1. W0.68Hf0.32O1.571N0.739 glass: ML-r²SCAN with HSE06's shift (remark: a learned potential made the glass; this method failed a lab check) estimated Tauc gap energy ET 3.21 eV
2. NbO/Si (110): ML-r²SCAN with HSE06 band edges (remark: this method failed a lab check) n-SBH 0.42 eV
3. interface of InP with GaSb0.5As0.5 on a (001) GaP substrate: ML-HSE06 + SOC (remark: this method failed a lab check) CBO (GaAs0.5Sb0.5 − InP) 0.25 eV
4. beta-lithium antimonide: ML-r2SCAN meta-GGA (remark: without LO-TO splitting) maximum zone-center phonon frequency (no LO-TO splitting) 330 cm-1
5. (Al2O3)0.37(HfO2)0.397(PbO)0.233 glass: ML-r²SCAN+rVV10 (remark: a learned potential made the glass) formation energy per atom -3.13 eV/atom
6. tetragonal Cu2GaAlSe4 (space group I-4), neutral Cu vacancy, copper-rich environment: ML-r2SCAN meta-GGA E_f 0.18 eV
7. amorphous Zr91B9 oxynitride with 22% N: ML-r²SCAN+rVV10 (remark: a learned potential made the glass) formation energy per atom -3.10 eV/atom
8. TaP (001)/AlAs (110) interface: ML-r²SCAN+rVV10 with HSE06 band edges (remark: this method failed a lab check) n-SBH 0.94 eV
9. triclinic BaCuSi2BiSe4S3 (space group P-1): ML-r²SCAN+rVV10 hole mass 2.19 m₀
10. monoclinic BaCaAl4PdPb (space group Cm): ML-r2SCAN meta-GGA bulk elastic modulus 50.3 GPa
11. triclinic RuW2Se4 (space group P-1): ML-r2SCAN meta-GGA ε∞ (r2SCAN) 14.4
12. rhombohedral Zr3CN4 (space group R-3m), interchange of one C atom and one Zr atom, charge: 0: ML-r2SCAN meta-GGA E_f (close antisite pair) 6.74 eV